A machine-learned model estimated all of the following values to approximate the stated functional; they are not calculations or measurements. Some random noise has been added.

For reference, the ML-predicted HSE neutral complex binding energy for 1L WSe2 in which the Se vacancy has captured one O atom adsorbed on the sheet is 3.88 eV.
Here the binding energy (positive if they attract) (between neutral defects) for a Ba-on-Zr substitution next to a Te-on-O substitution in monoclinic ZrO$_{2}$ (P2$_{1}$/c, No. 14) is given by ML-predicted HSE as 2.4 eV.
The ML-predicted r²SCAN result for the best-site segregation energy (interface minus semiconductor interior) of an interface between a-Ta0.8B0.2O2.3 and Si3Ge(001) containing Sb substituting for Si (remark: an idealized interface; a learned potential made the glass) is -0.5 eV.
Our ML-predicted r²SCAN estimate of the best-site segregation energy for the N interstitial at the interface that Ge(110) forms with La (fcc) (remark: an idealized interface) is -3.1 eV.
[ML-predicted HSE] The binding energy (positive if they attract) (between neutral defects) for a Mn interstitial defect adjacent to a C interstitial defect (Mn_i–C_i) in B4 zinc(II) oxide is 3.9 eV.
Checked the ML-predicted r²SCAN dopant segregation energy (best interface site relative to the semiconductor interior, negative if the interface is preferred) for an extra W atom between lattice sites at the interface that Si(110) forms with Cu (remark: an idealized interface) and got -1.91 eV.
This section concerns Ag at an interstitial site added to a complex of one vacancy and four Ge on adjoining lattice sites in Si, whose interstitial detachment energy (cost of moving the added interstitial far from the cluster, all species neutral) in ML-predicted HSE is about 4.1 eV.
The entry for a defect pair of a P substitutional and an Y substitutional in Si-I records the ML-predicted HSE complex binding energy (neutral defects, isolated defects minus complex) as 2.4 eV.
Modelling Pd at an interstitial site attached to the vacancy-dopant cluster N4V in Ge with ML-predicted HSE, one finds that the capture energy (drop in energy on adding one neutral interstitial to the neutral cluster) is 0.8 eV.
When gold in an interstitial position complexed with iron in an interstitial position in zircon-type HfSiO₄ is treated with ML-predicted HSE, the E_bind (positive = bound) for neutral pair from neutral constituents is 2.4 eV.
